Estimates, from a fitted model

# ML-estimated shear wave velocity [km/s]; ML-estimated melting temperature [K]
K8Zn16Cu2Sb28 (Pm-3n) = 1.92 840
Li2Mn6CuSn4 = 2.51 1100
Zr0.4Hf0.6C0.935 = 4.22 3800
Zn3Cr2(GeO4)3 (Ia-3d) = 3.61 1800
ZnTiCo2Sb2 = 2.74 1300
LuNi0.9Co0.1Sb = 2.58 1700
Ga2Nb3N = 3.56 1800
La0.743Fe2.85Co1.15Sb12 = 2.68 1100
ZnTiPd2Sb2 (F-43m) = 2.21 1200
W0.75Mo2.25Ge (Pm-3n) = 3.32 2300
MgCrP (P-62m) = 3.67 1600
Zn3Bi2 = 1.41 730